UGd₂Li₆N₆ (No. 162) / ML-HSE / predicted band gap: 2.5 eV
Nb₂Ba₅O₁₀ (No. 36), Ir dopant on a Nb site (IrNb), in the growth that favours it most / ML-r²SCAN with HSE06 band edges (remark: further charges may be stable) / formation energy with Fermi level in mid gap: -0.3 eV
ML ZrS₂/ZrSiSe interface / ML-r²SCAN+rVV10 with HSE06 band edges (remark: this method failed a lab check) / electron barrier: 0.3 eV
interface of GaAs₁₋ₓPₓ (x = 0.375) with HgₓMg₁₋ₓS (x = 0.25) grown on InP(001) / ML-HSE06 with spin–orbit coupling (remark: this method failed a lab check) / hole barrier from the first layer into the second: 1.6 eV
C₄H₁₄Br₄N₂Pd (No. 2), at 300 K / ML-r²SCAN / isotopically pure lattice thermal conductivity: 0.9 W/(m K)
Ga₂Si₂S₂TeSe (No. 174) / ML-r²SCAN / electronic permittivity by r2SCAN: 6.9
BiAu₃Sr₂ (No. 47) / ML-r²SCAN+rVV10 / shear modulus: 22 GPa
Li2Mo2O7 (P-1), Li migration by the vacancy mechanism, charge: 2, path: the easiest / ML-r²SCAN+U on a learned potential's paths / migration barrier: 0.8 eV
amorphous germanium-arsenic-tellurium-selenium (25 at.% Ge, 12 at.% As, 34 at.% Te and 29 at.% Se) / ML-r²SCAN with HSE06's shift (remark: a learned potential made the glass; this method failed a lab check) / predicted Tauc gap: 0.9 eV
largely disordered AlCa on amorphous HfSiO₄ / ML-r²SCAN (remark: a learned potential made the glass; this method failed a lab check) / effective work function: 3.6 eV
CsBi3W2O10 (P-1) / ML-r²SCAN+rVV10, quasi-harmonic to first order / mean linear thermal expansion at 300 K by r2SCAN: 9 10⁻⁶/K
GaPO4 (P3121), C on O's site / ML-HSE (remark: further charges may be stable) / transition level above valence band (0/-1): 4.6 eV
ZnCoHfSc (No. 99) / ML-r²SCAN / plasma frequency: 3.3 eV
BaGeTeS (No. 4), interstitial Ba (Baᵢ) diffusion, ion charge: 2, path: the easiest / ML-r²SCAN+rVV10 on a learned potential's paths / migration barrier: 0.5 eV
amorphous In₃₄Zn₄.₆Mg₂.₉O₅₈.₅ / ML-r²SCAN+rVV10 (remark: a learned potential made the glass) / density: 6.6 g/cm³
RhIr₄Mn₃ (No. 187) / ML-r²SCAN / bulk modulus: 238 GPa
Sc₂Ni₃O₆ (No. 139), pair of Sc_Ni and Ni_Sc antisite defects, charge: 0 / ML-r²SCAN / energy to exchange two nearby atoms: 0.6 eV
YCaCu2Ge2 (P-3m1) / ML-r²SCAN / plasma frequency: 3.9 eV
Zr3TlC2 (P63/mmc) / ML-r²SCAN, from the Fermi surface / mean plasma frequency: 3.6 eV
NdNbO₄ (110) on cubic GaN (100) / ML-r²SCAN+rVV10 (remark: this method failed a lab check) / work of separation: 2.4 J/m²
La₂Sb (No. 139) / ML-r²SCAN / formation energy: -1.1 eV per atom
Al₃Sc (111) coating on In₂O₃ (110) (bixbyite type) / ML-r²SCAN+rVV10 (remark: this method failed a lab check) / work of separation: 2.0 J/m²
Rh₂Al₄O₉ (No. 165), (0001) surface plane, from the bulk band edges / ML-r²SCAN / ionization potential: 5.5 eV
UKF₈ (No. 129) / ML-HSE / predicted band gap: 3.9 eV